Estimates, from a fitted model

ML-estimated fundamental gap [eV]
Pr0.94Sm0.06LuSe3: 1.52
Cs2TeBr4.8Cl1.2: 2.29
BeO₄Zn₃: 4.06
HfNa₂O₆Te: 3.63
tetragonal Sc₀.₀₃Lu₀.₉₇PO₄ [I4₁/amd, no. 141]: 8.49
AgCuSe₃Sn: 0.72
Ba1.4Sr0.6CdS3: 2.92
hexagonal La₀.₉₅Ce₀.₀₅Mg₃P₃ [P6₃/mmc, no. 194]: 1.04